Q: What does ML-r²SCAN give for rhombohedral SrSc(CN2)N in #160 (remark: without LO-TO splitting)?
A: The highest zone-center phonon is 2066 cm-1.

Task: estimate the ML-r²SCAN result for tetragonal CuZn2GaS4 in #121 (remark: without LO-TO splitting).
Answer: highest zone-center phonon 352 cm-1

Q: What does ML-r²SCAN give for triclinic RaIBrO4F4 in #2 (remark: without LO-TO splitting)?
A: The highest zone-center phonon is 892 cm-1.

Q: What does ML-r²SCAN+rVV10 give for monoclinic Rb2Hg3I8·H2O in #8 (remark: without LO-TO splitting)?
A: The highest zone-center phonon is 3139 cm-1.

Task: estimate the ML-r²SCAN+rVV10 result for monoclinic Zn6Cd9Hg10Te22Se3 in #3 (remark: without LO-TO splitting).
Answer: highest zone-center phonon 202 cm-1

Q: What does ML-r²SCAN give for orthorhombic Pb2ZrO6 in #60 (remark: without LO-TO splitting)?
A: The highest zone-center phonon is 694 cm-1.

Task: estimate the ML-r²SCAN result for rhombohedral TlTi2(NO4)3 in #167 (remark: without LO-TO splitting).
Answer: highest zone-center phonon 1406 cm-1

Q: What does ML-HSE06 give for triclinic ZnGaHg2BiO6 in #1 (remark: without LO-TO splitting)?
A: The highest zone-center phonon is 706 cm-1.

Task: estimate the ML-r²SCAN+rVV10 result for rhombohedral Na3AuTe2 in #167 (remark: without LO-TO splitting).
Answer: highest zone-center phonon 227 cm-1

Q: What does ML-r²SCAN give for tetragonal Sr5Ti4O13 in #123 (remark: without LO-TO splitting)?
A: The highest zone-center phonon is 790 cm-1.

Q: What does ML-r²SCAN+rVV10 give for Zr2Zn4SeS6O in C2/m (remark: without LO-TO splitting)?
A: The highest zone-center phonon is 534 cm-1.

Q: What does ML-r²SCAN+rVV10 give for Ga3InSb4 in P31c (remark: without LO-TO splitting)?
A: The highest zone-center phonon is 222 cm-1.

Q: What does ML-r²SCAN+U give for trigonal Mn3V2O8 in #163 (remark: without LO-TO splitting)?
A: The highest zone-center phonon is 871 cm-1.

Q: What does ML-r²SCANh give for rhombohedral BaC2O2N2 in #146 (remark: without LO-TO splitting)?
A: The highest zone-center phonon is 1642 cm-1.

Q: What does ML-r²SCAN give for rhombohedral Hf3TiN4 in #166 (remark: without LO-TO splitting)?
A: The highest zone-center phonon is 565 cm-1.

Task: estimate the ML-r²SCAN result for Ce3SiC in Pm-3m (remark: without LO-TO splitting).
Answer: highest zone-center phonon 316 cm-1

Task: estimate the ML-r²SCAN result for triclinic K15Rb5Au4Se4O8 in #2 (remark: without LO-TO splitting).
Answer: highest zone-center phonon 512 cm-1

Q: What does ML-r²SCAN+rVV10 give for hexagonal Ti5Ga3S in #193 (remark: without LO-TO splitting)?
A: The highest zone-center phonon is 437 cm-1.

Task: estimate the ML-r²SCAN result for Ge3Bi in Cmmm (remark: without LO-TO splitting).
Answer: highest zone-center phonon 207 cm-1

Q: What does ML-r²SCAN give for triclinic FeMo2O8(O2) in #2 (remark: without LO-TO splitting)?
A: The highest zone-center phonon is 1231 cm-1.

Task: estimate the ML-r²SCAN+rVV10 result for tetragonal AgZn2InTe4 in #121 (remark: without LO-TO splitting).
Answer: highest zone-center phonon 183 cm-1

Task: estimate the ML-r²SCAN+U result for monoclinic TiMnIn2O6 in #14 (remark: without LO-TO splitting).
Answer: highest zone-center phonon 678 cm-1

Task: estimate the ML-r²SCAN result for monoclinic Li6Be3Zn3Sb2Se14 in #3 (remark: without LO-TO splitting).
Answer: highest zone-center phonon 539 cm-1

Q: What does ML-r²SCAN give for cubic Ca2TiO4 in #227 (remark: without LO-TO splitting)?
A: The highest zone-center phonon is 741 cm-1.

Q: What does ML-PBE0 give for TaGeAs2HO8 in P21 (remark: without LO-TO splitting)?
A: The highest zone-center phonon is 2993 cm-1.

Task: estimate the ML-r²SCAN result for orthorhombic Sr2CaV6O18 in #60 (remark: without LO-TO splitting).
Answer: highest zone-center phonon 1028 cm-1

Task: estimate the ML-r²SCAN+rVV10 result for triclinic Ba7PbWS11 in #1 (remark: without LO-TO splitting).
Answer: highest zone-center phonon 359 cm-1

Task: estimate the ML-r²SCAN0 result for monoclinic Be2Ti3O8 in #12 (remark: without LO-TO splitting).
Answer: highest zone-center phonon 863 cm-1

Task: estimate the ML-r²SCAN result for monoclinic K6Li3Pa3Br16Cl8 in #12 (remark: without LO-TO splitting).
Answer: highest zone-center phonon 338 cm-1

Task: estimate the ML-r²SCAN result for Bi2Cu in Fm-3m (remark: without LO-TO splitting).
Answer: highest zone-center phonon 137 cm-1

Task: estimate the ML-r²SCAN+U result for AgCoSeO4 in P-1 (remark: without LO-TO splitting).
Answer: highest zone-center phonon 819 cm-1

Task: estimate the ML-r²SCAN+rVV10 result for rhombohedral MgBeSb4Te8 in #166 (remark: without LO-TO splitting).
Answer: highest zone-center phonon 382 cm-1